Estimates for ideal, clean interfaces

Im-3m Cr(100) on Pm-3m YMg(100) was studied in surrogate r2SCAN+rVV10, where its work of interfacial separation equals 2.22 J/m².

cubic LaRh2(110) grown on rhombohedral PtCoO2(0001) was studied in surrogate r2SCAN+rVV10, where its work of interfacial separation equals 4.83 J/m².

P42/n Hf3Ge(110) on I41/a AgTcO4(001) was studied in surrogate r2SCAN+rVV10 (remark: this method failed a lab check: work of separation), where its work of interfacial separation equals 5.98 J/m².

Within surrogate r2SCAN+rVV10, monoclinic TaAs2(10-1) grown on cubic V3Sb(111) is found to have a work of interfacial separation of 3.05 J/m².

Within surrogate r2SCAN+rVV10, cubic ScS(100) grown on monoclinic Pt6Si5(001) is found to have a work of interfacial separation of 2.04 J/m².

Within surrogate r2SCAN+rVV10, cubic Ag(111) grown on monoclinic Cu6Sn5(100) is found to have a work of interfacial separation of 1.75 J/m².

Within surrogate r2SCAN+rVV10, hexagonal Os(0001) grown on cubic Nb3Pt(100) is found to have a work of interfacial separation of 5.47 J/m².

Within surrogate r2SCAN+rVV10, cubic NdMg2(111) grown on tetragonal HgI2(001) (remark: this method failed a lab check: work of separation) is found to have a work of interfacial separation of 1.78 J/m².